* Fd-3m LuRh2(100) on P-3m1 MgBr2(0001): ML-r²SCAN+rVV10 (remark: this method failed a lab check) W<sub>sep</sub> 0.44 J m-2
* Ba<sub>2</sub>CaAl<sub>2</sub>As<sub>4</sub> [C2/m, monoclinic], selenium-for-arsenic substitution: ML-r²SCAN+rVV10 with HSE06 band edges (remark: further charges may be stable) ε(0/+) − E<sub>v</sub> 0.81 eV
* TiNi<sub>2</sub>Ir [P4/mmm, tetragonal]: ML-r2SCAN ΔE<sub>f</sub> -0.59 eV per atom
* amorphous Ti42B35Al23 oxide: ML-r²SCAN with HSE06's shift (remark: a learned potential made the glass; this method failed a lab check) estimated optical band gap (Tauc) 4.22 eV